# Values estimated by a neural network

hexagonal Dy3NiTlSe7 (space group P6_3, no. 173) was studied in ML-DFT-r2SCAN (remark: without LO-TO splitting), where its highest-frequency Γ mode without LO–TO splitting equals 233 1/cm.
amorphous P57Fe43 was studied in ML-DFT-r2SCAN (remark: a learned potential made the glass), where its density equals 5.47 g/cm^3.